Estimated by a model fitted to DFT

estimated r2SCAN+rVV10 predicts that Fm-3m ThSe(100) on Cmcm ZrSi2(001) has a work of separation of 1.61 J/m².

estimated r2SCAN+rVV10 gives hexagonal AlB$_2$(0001)/trigonal MgCl$_2$(0001) (remark: this method failed a lab check: work of separation) a work of separation of 0.27 J/m².

estimated r2SCAN+rVV10 gives Im-3m Mo(100) on Fd-3m Bi2Ru2O7(100) a work of separation of 3.91 J/m².

estimated r2SCAN+rVV10 predicts that bcc Na(100)/zinc-blende AlSb(110) (remark: this method failed a lab check: work of separation) has a work of separation of 0.8 J/m².

estimated r2SCAN+rVV10 predicts that tetragonal Hf$_5$Te$_4$(110)/trigonal CaZn$_2$P$_2$(10$\bar{1}$1) (remark: this method failed a lab check: work of separation) has a work of separation of 0.86 J/m².

estimated r2SCAN+rVV10 predicts that TaN(10$\bar{1}$1) (P$\bar{6}$2m)/monoclinic Lu$_2$WO$_6$(001) (remark: this method failed a lab check: work of separation) has a work of separation of 2.46 J/m².

estimated r2SCAN+rVV10 predicts that hexagonal NbSi$_2$(0001)/cubic DyH$_2$(111) has a work of separation of 2.37 J/m².

estimated r2SCAN+rVV10 predicts that Hf-terminated HfB$_2$(0001) covered by Pd(001) (remark: this method has passed no lab check, and failed one on pairs that react) has a work of separation of 5.95 J/m².

estimated r2SCAN+rVV10 gives tetragonal YSi$_2$(001)/orthorhombic BaZnOS(010) (remark: this method failed a lab check: work of separation) a work of separation of 0.64 J/m².

estimated r2SCAN+rVV10 predicts that tetragonal Ta$_3$B$_2$(110)/hexagonal InGaO$_3$(0001) (remark: this method failed a lab check: work of separation) has a work of separation of 3.29 J/m².

estimated r2SCAN+rVV10 gives tetragonal ZrAl$_3$(001)/C15 ScNi$_2$(110) a work of separation of 4.07 J/m².

estimated r2SCAN+rVV10 predicts that Co(0001) on N-ended Ta2N(0001) (ε-Fe2N structure) (remark: this method has passed no lab check, and failed one on pairs that react) has a work of separation of 2.94 J/m².